These calculated values have been blurred a little, so none is exact

Q: What does approximate HSE06 give for a carbon atom occupying an oxygen site next to gallium replacing a zirconium atom in monoclinic ZrO2?
A: The binding energy, neutral complex from neutral partners is 3.8 eV.

Q: What does approximate HSE06 give for a complex of the Be_B substitutional defect and the Be-on-B substitution at nearest-neighbour separation in zinc-blende BAs?
A: The association energy for Be_B(-1) + Be_B(-1) → Be_B–Be_B(-2) is -0.06 eV.

Q: What does approximate HSE06 give for an interstitial H atom with P on the Si sublattice as its nearest neighbour in SiGe, ordered as zinc blende (the real alloy is random) (remark: P_Si(+1) can rearrange into a lower defect)?
A: The binding energy when E_F lies at mid-gap is 0.06 eV.

Task: estimate the approximate HSE06 result for Lu on Hf's site next to Zr on Hf's site in monoclinic HfO2 [P21/c].
Answer: binding energy in the neutral charge state -0.41 eV

Task: estimate the approximate HSE06 result for substitutional Al on the Ga site and Si on the Ga sublattice on neighbouring sites in wurtzite GaN [P63mc].
Answer: complex binding energy with E_F at mid-gap -0.08 eV

Task: estimate the approximate HSE06 result for the Cu-on-Ga substitution adjacent to one Li atom in an interstitial position in zinc-blende GaAs.
Answer: equilibrium binding energy at the valence band's top 0.44 eV

Q: What does approximate HSE06 give for one Mg atom in place of a host Zn atom immediately neighbouring substitutional Si on the Ga site in crystalline InGaZnO4, with Ga and Zn ordered in rows?
A: The binding energy (positive if they attract) (Mg_Zn(0) + Si_Ga(+1) → Mg_Zn–Si_Ga(+1)) is -0.43 eV.

Task: estimate the approximate HSE06 result for a complex of a single H interstitial and the O monovacancy at nearest-neighbour separation in α-Al2O3.
Answer: complex binding energy, v_O(0) + H_i(-1) → v_O–H_i(-1) 0.68 eV

Q: What does approximate HSE06 give for an O interstitial beside an O atom at an interstitial site in bixbyite In2O3?
A: The binding energy associated with O_i(+1) + O_i(+1) → O_i–O_i(+2) is -0.05 eV.

Q: What does approximate HSE06 give for the 1NN complex of the V_C defect with a vacancy left by a missing C atom in 4H-SiC?
A: The energy gain upon v_C(+2) + v_C(+2) → v_C–v_C(+4) is -1.77 eV.

Q: What does approximate HSE06 give for a Li_i interstitial beside Pt on the Si site in silicon?
A: The binding energy (positive if they attract) (Pt_Si(-1) + Li_i(+1) + e⁻ → Pt_Si–Li_i(-1)) is 1.14 eV.

Task: estimate the approximate HSE06 result for the O vacancy paired with interstitial H in tetragonal SrTiO3 [I4/mcm] (remark: sensitive to the host's soft mode; the perfect host can distort, which the reference lacks).
Answer: binding energy (positive if they attract) (Fermi level at mid-gap) -0.05 eV

Q: What does approximate HSE06 give for Zn on Ga's site next to Zn on Ga's site in 3C-GaP?
A: The binding energy (positive if they attract) (Fermi level at the conduction band's bottom) is -0.28 eV.

Q: What does approximate HSE06 give for the nearest-neighbour pair of C occupying one Si site and an interstitial Li atom in α-quartz SiO2 (remark: C_Si–Li_i can rearrange into a lower defect; the host may rearrange around Li_i(-1))?
A: The binding energy (positive if they attract) (C_Si(0) + Li_i(-1) → C_Si–Li_i(-1)) is 1.81 eV.

Task: estimate the approximate HSE06 result for the Ga_Zn-H_i pair in wurtzite ZnO.
Answer: binding energy of the neutral pair -1.16 eV

Task: estimate the approximate HSE06 result for an yttrium atom occupying a lanthanum site paired with the oxygen vacancy in A-type La2O3.
Answer: binding energy (positive if they attract) (Y_La(0) + v_O(-2) → Y_La–v_O(-2)) 0.18 eV

Q: What does approximate HSE06 give for interstitial F next to interstitial O in germanium?
A: The binding energy (positive if they attract) (F_i(-1) + O_i(0) → F_i–O_i(-1)) is 0.05 eV.

Q: What does approximate HSE06 give for a single O atom replacing Se as a nearest neighbour of Cl at a site normally held by Se in 2H-WSe2 [P63/mmc]?
A: The binding energy in the neutral charge state is 0.65 eV.

Q: What does approximate HSE06 give for a complex of Si occupying one Ga site and substitutional C on the O site at nearest-neighbour separation in beta-Ga2O3 (remark: C_O–Si_Ga(+5) may not be converged)?
A: The association energy for C_O(+4) + Si_Ga(+1) → C_O–Si_Ga(+5) is -0.93 eV.

Q: What does approximate HSE06 give for a Ta atom occupying a Hf site next to an Y_Hf substitution in HfZrO4 [Pc] (an ordered alloy) (remark: some electrons of Ta_Hf–Y_Hf(-5) may be the host's own; Ta_Hf–Y_Hf(-5) may not be converged; some electrons of Ta_Hf(-4) may be the host's own)?
A: The energy released by the reaction Ta_Hf(-4) + Y_Hf(-1) → Ta_Hf–Y_Hf(-5) is -0.3 eV.

Q: What does approximate HSE06 give for the 1NN complex of C on the P sublattice with Cd occupying one In site in zinc-blende InP (remark: C_P–Cd_In can rearrange into a lower defect)?
A: The complex binding energy for total charge -2 is -0.28 eV.

Q: What does approximate HSE06 give for a complex of substitutional N on the O site and Mg at a site normally held by Al at nearest-neighbour separation in rhombohedral LaAlO3?
A: The fixed-charge binding energy for Mg_Al(-1) + N_O(-1) → Mg_Al–N_O(-2) is -0.47 eV.

Task: estimate the approximate HSE06 result for one C atom in place of a host N atom next to one O atom in place of a host N atom in wurtzite AlN.
Answer: stabilization energy of the pair in C_N(+1) + O_N(+1) → C_N–O_N(+2) -0.4 eV

Task: estimate the approximate HSE06 result for Ge on Y's site next to Ge on Y's site in bixbyite Y2O3.
Answer: energy lowering upon pairing, Ge_Y(+1) + Ge_Y(+1) → Ge_Y–Ge_Y(+2) 0.61 eV